Surrogate-model predictions

## cubic Cu3TaSe4(100)/tetragonal Ba2OTe(001) stack
ML-predicted r2SCAN+rVV10 results
work of separation: 0.72 J/m^2

## cubic Bi2Ru2O7(111)/trigonal Ag2F(01-11) stack
ML-predicted r2SCAN+rVV10 results
work of separation: 1.33 J/m^2

## I41/a HfGeO4(112) on I4/mmm CaO2(001)
ML-predicted r2SCAN+rVV10 results
work of separation: 1.03 J/m^2

## cubic YNi2(111)/rhombohedral SnSb2Te4(0001) stack
ML-predicted r2SCAN+rVV10 results
remark: this method failed a lab check: work of separation
work of separation: 1.98 J/m^2

## Co(0001) on Ni2Si(210) (Co2Si structure)
ML-predicted r2SCAN+rVV10 results
remark: this method has passed no lab check, and failed one on pairs that react
work of separation: 4.42 J/m^2

## R-3c LaCuO3(10-14) on Fm-3m SnTe(110)
ML-predicted r2SCAN+rVV10 results
remark: this method failed a lab check: work of separation
work of separation: 1.23 J/m^2

## monoclinic CoGe(001)/orthorhombic CaH2(001) stack
ML-predicted r2SCAN+rVV10 results
remark: this method failed a lab check: work of separation
work of separation: 2.5 J/m^2

## hexagonal Pd2Si(11-21)/tetragonal Nb5Si3(110) stack
ML-predicted r2SCAN+rVV10 results
work of separation: 3.69 J/m^2